{"compound": "Pt2AgCd", "space_group": "R-3m", "method": "ML-r2SCAN+rVV10", "shear modulus G [GPa]": 55}
{"compound": "Ti3V2Si4Sn8Mo", "space_group": "I4/mmm", "method": "ML-r2SCAN+rVV10", "shear modulus G [GPa]": 87}
{"compound": "LuYSi", "space_group": "Pnma", "method": "ML-DFT (r2SCAN)", "shear modulus G [GPa]": 44.1}
{"compound": "ScInO3", "space_group": "Pnma", "method": "ML-DFT (r2SCAN)", "shear modulus G [GPa]": 74}
{"compound": "(N2O)(SO2F2)2", "space_group": "I-4c2", "method": "ML-r2SCAN+rVV10", "shear modulus G [GPa]": 5.1}
{"compound": "Hf6CrTe2", "space_group": "P-62m", "method": "ML-r2SCAN+rVV10", "shear modulus G [GPa]": 59}
{"compound": "SrRuZn2Ga", "space_group": "P4/mmm", "method": "ML-DFT (r2SCAN)", "shear modulus G [GPa]": 32.1}
{"compound": "Ba3Zn3Al", "space_group": "C2/m", "method": "ML-DFT (r2SCAN)", "shear modulus G [GPa]": 9.5}
{"compound": "Ti16Mo8Ir7Au", "space_group": "P-43m", "method": "ML-DFT (r2SCAN)", "shear modulus G [GPa]": 87}
{"compound": "SrZrSe2O7", "space_group": "C2", "method": "ML-DFT (r2SCAN)", "shear modulus G [GPa]": 28.4}
{"compound": "NaYMgCl6", "space_group": "P-31c", "method": "ML-r2SCAN+rVV10", "shear modulus G [GPa]": 11.8}
{"compound": "In2As2Se6", "space_group": "R3", "method": "ML-r2SCAN+rVV10", "shear modulus G [GPa]": 11.5}